# A fitted model's guesses for materials that may not exist (not calculations)

We ran ML-r2SCAN+rVV10 on MgInGaSe4 (space group #82) (at T = 300 K) and found that its mode-heat-capacity-weighted average anharmonic linewidth as a percentage of frequency is 0.9.

We ran ML-r2SCAN+rVV10 on KLi2AcAs2 (space group P-3m1) (at 300 K) and found that its mode-heat-capacity-weighted average anharmonic linewidth as a percentage of frequency is 2.0.

We ran ML-r2SCAN on Ba3In2(AsO4)4 (space group #14) (at T = 300 K) and found that its mode-heat-capacity-weighted average anharmonic linewidth as a percentage of frequency is 3.4.

When SrZn2As2 (space group #164) (at T = 300 K) is calculated with ML-r2SCAN, the mode-heat-capacity-weighted average anharmonic linewidth as a percentage of frequency is 1.8.

We ran ML-r2SCAN on BeScAlTiO6 (space group #19) (at T = 300 K) and found that its mode-heat-capacity-weighted average anharmonic linewidth as a percentage of frequency is 1.6.

When RaMn(CoO3)2 (space group R-3) (at 300 K) is calculated with ML-r2SCAN+U, the mode-heat-capacity-weighted average anharmonic linewidth as a percentage of frequency is 0.9.

We ran ML-r2SCAN+U on Ra7Cr(MoO3)6 (space group #2) (at T = 300 K) and found that its mode-heat-capacity-weighted average anharmonic linewidth as a percentage of frequency is 1.8.

We ran ML-r2SCAN on BiAsSeNF (space group #12) (at T = 300 K) and found that its mode-heat-capacity-weighted average anharmonic linewidth as a percentage of frequency is 5.2.

We ran ML-r2SCAN+rVV10 on Y4Lu6ZnCu2SnTe19 (space group I-42m) (at 300 K) and found that its mode-heat-capacity-weighted average anharmonic linewidth as a percentage of frequency is 3.0.

When Tb2(CN2)3 (space group #167) (at T = 300 K) is calculated with ML-r2SCAN, the mode-heat-capacity-weighted average anharmonic linewidth as a percentage of frequency is 3.5.

When Ba2VCo7Mo7N17 (space group C2) (at 300 K) is calculated with ML-r2SCAN, the mode-heat-capacity-weighted average anharmonic linewidth as a percentage of frequency is 1.0.

When BaAgAlTe3 (space group #63) (at T = 300 K) is calculated with ML-r2SCAN+rVV10, the mode-heat-capacity-weighted average anharmonic linewidth as a percentage of frequency is 5.7.